Surrogate-model predictions for real and hypothetical materials (not calculations).

We ran ML-r²SCAN on Hf₅Co₄Ir (No. 123) and found that its plasma frequency is 3.81 eV.

When Sr₃CaSb₂ (No. 71) is calculated with ML-r2SCAN+rVV10, the plasma frequency is 0.86 eV.

When Sr₃Rh₂IrO₉ (No. 166) is calculated with ML-r²SCAN, the plasma frequency is 1.23 eV.

We ran ML-r²SCAN on Ba2Pd4GaSn3 (P-4m2) and found that its plasma frequency is 4.20 eV.

When In₂Sn₃Ge (No. 69) is calculated with ML-r²SCAN, the plasma frequency is 7.68 eV.

We ran ML-r2SCAN+rVV10 on Ti₃Cu₃Sb₄ (No. 160) and found that its plasma frequency is 1.81 eV.

We ran ML-r2SCAN+rVV10 on La₂AuN (No. 62) and found that its plasma frequency is 1.97 eV.

We ran ML-r2SCAN+rVV10 on CaSnGe₂Se₄ (No. 115) and found that its plasma frequency is 1.64 eV.

When Y15Ge30Pd12Pt8S10 (Immm) is calculated with ML-r²SCAN, the plasma frequency is 2.29 eV.

When La₅Zn₂ (No. 15) is calculated with ML-r²SCAN, the plasma frequency is 1.84 eV.

We ran ML-r²SCAN on ZrNb₁₄W (No. 10) and found that its plasma frequency is 6.12 eV.

We ran ML-r²SCAN on Sc4VNi4P4 (I4/m) and found that its plasma frequency is 2.02 eV.

When MgFe₂PtW₇N₉ (No. 123) is calculated with ML-r²SCAN, the plasma frequency is 3.26 eV.

When YCoRuP₂ (No. 119) is calculated with ML-r²SCAN, the plasma frequency is 4.20 eV.

We ran ML-r²SCAN on SrMg₂ (No. 194) and found that its Drude plasma frequency calculated with r2SCAN is 3.66 eV.

We ran ML-r²SCAN on K₃Pd₃P₂ (No. 166) and found that its plasma frequency is 2.84 eV.

We ran ML-r2SCAN, from the Fermi surface on SrTaGaGe₃ (No. 123) and found that its mean plasma frequency is 4.26 eV.

When Ca₄Cu₃Ag (No. 25) is calculated with ML-r²SCAN, the plasma frequency is 4.63 eV.

We ran ML-r²SCAN on La3In4Ga4 (C2/m) and found that its plasma frequency is 2.96 eV.

When SrSn3Ni8 (P3m1) is calculated with ML-r²SCAN, the plasma frequency is 2.80 eV.

When GdPuAg₃Se₆ (No. 3) is calculated with ML-r²SCAN, the plasma frequency is 1.66 eV.

When MnPd7As2Te2 (Pca21) is calculated with ML-r²SCAN, the plasma frequency is 3.10 eV.

We ran ML-r²SCAN on Ni2Pt7 (P-31m) and found that its plasma frequency is 5.83 eV.

We ran ML-r²SCAN on La₃In (No. 71) and found that its plasma frequency is 3.50 eV.